Surrogate-model predictions for materials that may not exist.

* Ag$_{6}$BiTaO$_{8}$ (P2, No. 3): ML-HSE06 predicted VBM–CBM gap 0.8 eV
* K2Ba9ScF24 (P4mm): ML-HSE06 predicted VBM–CBM gap 0.1 eV
* Zr$_{4}$ZnNi$_{2}$HgO$_{12}$ (Cm, No. 8): ML-HSE06 predicted VBM–CBM gap 3.2 eV
* manganese metavanadate (MnV$_{2}$O$_{6}$) (P$\bar{3}$1m, No. 162): ML-HSE06 predicted VBM–CBM gap 1.6 eV